Surrogate-model predictions

| Formula | Space group | System | Method | Remark | Result |
|---|---|---|---|---|---|
| wurtzite ZnO | - | one C atom in place of a host O atom as a nearest neighbour of the Zn monovacancy | ML-HSE06 | - | binding energy evaluated at the conduction band's bottom -0.1 eV |
| bixbyite In2O3 | Ia-3 | single N atom replacing O in the first coordination shell of the Na_i defect | ML-predicted HSE06 | - | binding energy (positive if they attract) (Fermi level at mid-gap) -0.39 eV |
| wurtzite AlN | - | Cl replacing a N atom paired with interstitial N | ML-predicted HSE06 | - | binding energy for Cl_N(+2) + N_i(0) → Cl_N–N_i(+2) -0.42 eV |
| orthorhombic Si2N2O | - | nearest-neighbour pair of La at a site normally held by Si and a single P atom replacing Si | ML-predicted HSE06 | shallow levels aren't counted | +1/0 ionization level above the VBM 1.03 eV |
| Si | Fd-3m | interstitial C with charge -1, diamond-cubic | ML-estimated r2SCAN | - | rate-limiting migration barrier 0.62 eV |
| ZrSiO4 | I41/amd | N_O-Sc_Zr pair | ML-HSE06 | - | energy released by the reaction N_O(+5) + Sc_Zr(-1) → N_O–Sc_Zr(+4) 2.1 eV |
| 2H-MoS2 | P63/mmc | B on Mo's site next to F on S's site | surrogate HSE06 | shallow levels aren't counted | transition level above valence band (0/-1) 0.29 eV |
| m-ZrO2 | - | Sn_Zr-Y_Zr pair | ML-HSE06 | - | binding energy (positive if they attract) (between neutral defects) 0.29 eV |
| Ag | - | Au_Ag with a neighbouring V_Ag, fcc | estimated r2SCAN | - | migration barrier 0.71 eV |
| tetragonal rutile stannic oxide | - | complex formed by the Cu interstitial and the vanadium interstitial | ML-predicted HSE06 | - | binding energy (positive if they attract) (Cu_i(+1) + vanadium_i(+2) → Cu_i–vanadium_i(+3)) -0.27 eV |
| zinc-blende GaP | F-43m | one Se atom in place of a host P atom directly beside the Nb_Ga substitutional defect | ML-HSE06 | shallow levels aren't counted | transition level above valence band (+1/0) 1.67 eV |
| InGaZnO4 | P2/m | As on In's site next to W on In's site, an ordered alloy | ML-predicted HSE06 | - | binding energy evaluated at the valence band's top -1.21 eV |